{"formula": "CuAl2/GaP(100) interface", "xc": "ML-r2SCAN with HSE06 band edges", "remark": "this method failed a lab check", "n-type Schottky barrier height [eV]": 1.2}
{"formula": "Pt7Cu/Ge(111) interface", "xc": "ML-r2SCAN with HSE06 band edges", "remark": "this method failed a lab check", "n-type Schottky barrier height [eV]": 0.7}
{"formula": "Sc2Pt/InAlAs2(110) interface", "xc": "ML-r2SCAN with HSE06 band edges", "remark": "this method failed a lab check", "n-type Schottky barrier height [eV]": 0.3}
{"formula": "YIr2/Ga2AsSb(110) interface", "xc": "ML-r2SCAN with HSE06 band edges", "remark": "this method failed a lab check", "n-type Schottky barrier height [eV]": 0.1}
{"formula": "LaZn/c-BN(001) interface", "xc": "ML-r2SCAN with HSE06 band edges", "remark": "this method failed a lab check", "n-type Schottky barrier height [eV]": 3.6}
{"formula": "Zr5Ge3 on ZnO(10-10)", "xc": "ML-r2SCAN with HSE06 band edges", "remark": "this method failed a lab check", "n-type Schottky barrier height [eV]": -0.2}
{"formula": "ReSi/AlP(110) interface", "xc": "ML-r2SCAN with HSE06 band edges", "remark": "this method failed a lab check", "n-type Schottky barrier height [eV]": 0.7}
{"formula": "AuCu/AlN(0001) interface", "xc": "ML-r2SCAN with HSE06 band edges", "remark": "this method failed a lab check", "n-type Schottky barrier height [eV]": 2.4}